Machine-learning estimates, not calculations

[ML-r2SCAN+rVV10] BaAg5(10-10) on top of Y3Ge5(010): work of separation = 1.48 J/m²
[ML-r2SCAN+rVV10] rock salt-type KBr(001) covered by Zr(0001) (remark: this method failed a lab check: a work of adhesion's change between two substrates): work of separation = 0.65 J/m²
[ML-r2SCAN+rVV10] NiSi(001) on top of BaNiF6(11-20) (remark: this method failed a lab check: work of separation): work of separation = 2.44 J/m²
[ML-r2SCAN+rVV10] BaAu2O4(110) on top of YAlO3(110): work of separation = 1.56 J/m²
[ML-r2SCAN+rVV10] Mo3Ga(111) on top of Ta2GaC(0001): work of separation = 4.85 J/m²
[ML-r2SCAN+rVV10] YPd3(100) on top of K3AuO(110) (remark: this method failed a lab check: work of separation): work of separation = 0.94 J/m²
[ML-r2SCAN+rVV10] Bi(0001) on N-ended Ti3AlN(001) (antiperovskite structure) (remark: this method has passed no lab check, and failed one on pairs that react): work of separation = 1.45 J/m²
[ML-r2SCAN+rVV10] PtAl(111) on top of NdZn(111): work of separation = 3.31 J/m²
[ML-r2SCAN+rVV10] ZrC(100) on top of Zr9S2(001): work of separation = 2.76 J/m²
[ML-r2SCAN+rVV10] I4/mmm In(001) on Cmc21 K2Se3(010) (remark: this method failed a lab check: work of separation): work of separation = 1.23 J/m²
[ML-r2SCAN+rVV10] Cmc21 WP2(111) on 6H SiC(10-10) (remark: this method failed a lab check: work of separation): work of separation = 2.72 J/m²
[ML-r2SCAN+rVV10] Ag2SO4(001) on top of Ba3As2O8(0001): work of separation = 0.6 J/m²